Estimates from a network trained on simulations for known or invented materials (not calculations)

seligmannite (CuPbAsS3), As_i defect
functional: ML-r2SCAN with HSE06 band edges
remark: further charges may be stable
acceptor ionization energy (-1/0): 1.03 eV

Si2ON2 in Cmc21, Ti on Si's site
functional: ML-DD-RSH-CAM
remark: further charges may be stable
acceptor ionization energy (-1/0): 5.43 eV

Bi2AsS2 in C2/m, No. 12, N_S defect
functional: ML-DFT-HSE06
remark: further charges may be stable
acceptor ionization energy (-1/0): 0.00 eV

ordered In0.125Ga0.875As in F-43m, No. 216, Ni_As defect
functional: ML-r2SCAN with HSE06 band edges
remark: further charges may be stable
acceptor ionization energy (-1/0): 0.34 eV

In4Se3S in Pmn21, interstitial In
functional: ML-DFT-HSE06
remark: further charges may be stable
acceptor ionization energy (-1/0): 1.39 eV

Ba3Sn2 in P43212, Si on Sn's site
functional: ML-r2SCAN with HSE06 band edges
remark: further charges may be stable
acceptor ionization energy (-1/0): 0.65 eV

AgCd2InS4 in I-42m, N on S's site
functional: ML-r2SCAN+rVV10 with HSE06 band edges
remark: further charges may be stable
acceptor ionization energy (-1/0): 0.68 eV

Zr3SiO8 in I-42m, N on O's site
functional: ML-r2SCAN with HSE06 band edges
remark: further charges may be stable
acceptor ionization energy (-1/0): 1.91 eV

Ag5CsTe3 in P4_2/mnm, No. 136, Mn_Te defect
functional: ML-DFT-HSE06
remark: further charges may be stable
acceptor ionization energy (-1/0): 0.34 eV

WSe2 (tungsten diselenide) in P6_3/mmc, No. 194, Ta_W defect
functional: ML-r2SCAN+rVV10 with HSE06 band edges
remark: further charges may be stable
acceptor ionization energy (-1/0): 0.12 eV

ordered AlP0.75As0.25 in I-42m, No. 121, Pd_P defect
functional: ML-DFT-HSE06
remark: further charges may be stable
acceptor ionization energy (-1/0): 1.29 eV

Mg2Cd2TeSe3 in C2, Li on Mg's site
functional: ML-DFT-HSE06
remark: further charges may be stable
acceptor ionization energy (-1/0): 0.43 eV

CaSbO2Br in Pmm2, No. 25, Ca_i defect
functional: ML-DFT-HSE06
remark: further charges may be stable
acceptor ionization energy (-1/0): 3.18 eV

PdN2O2F4 in Cmce, No. 64, Pd_N defect
functional: ML-r2SCAN with HSE06 band edges
remark: further charges may be stable
acceptor ionization energy (-1/0): 2.03 eV

Al3CuAs2Te2 in P-4m2, No. 115, Cu_Al defect
functional: ML-r2SCAN+rVV10 with HSE06 band edges
remark: further charges may be stable
acceptor ionization energy (-1/0): 0.14 eV

CuAgGePbS4 in P-1, No. 2, Vac_Ag defect
functional: ML-DD-RSH-CAM
remark: further charges may be stable
acceptor ionization energy (-1/0): 0.07 eV

RhScSe in P2_13, No. 198, Vac_Rh defect
functional: ML-r2SCAN with HSE06 band edges
remark: further charges may be stable
acceptor ionization energy (-1/0): 0.42 eV

Hf2GeN4 in Pnma, No. 62, Vac_Hf defect
functional: ML-r2SCAN with HSE06 band edges
remark: further charges may be stable
acceptor ionization energy (-1/0): 1.21 eV

InAs (indium arsenide) in F-43m, No. 216, Mg_In defect
functional: ML-r2SCAN+rVV10 with HSE06 band edges
remark: further charges may be stable
acceptor ionization energy (-1/0): 0.02 eV

Pt2RbS3 in R-3m, No. 166, H_i defect
functional: ML-DD-RSH-CAM
remark: further charges may be stable
acceptor ionization energy (-1/0): 1.91 eV

CdLi2SiSe4 in R3m, No. 160, Vac_Se defect
functional: ML-r2SCAN with HSE06 band edges
remark: further charges may be stable
acceptor ionization energy (-1/0): 1.77 eV

ZnAs (zinc monoarsenide) in Pbca, No. 61, Si_As defect
functional: ML-DD-RSH-CAM
remark: further charges may be stable
acceptor ionization energy (-1/0): 0.00 eV

Rb2Li14Pb3O14 in Immm, Al on Pb's site
functional: ML-r2SCAN with HSE06 band edges
remark: further charges may be stable
acceptor ionization energy (-1/0): 1.55 eV

H14C6SN4O4 in C2/c, No. 15, S_N defect
functional: ML-r2SCAN with HSE06 band edges
remark: further charges may be stable
acceptor ionization energy (-1/0): 3.52 eV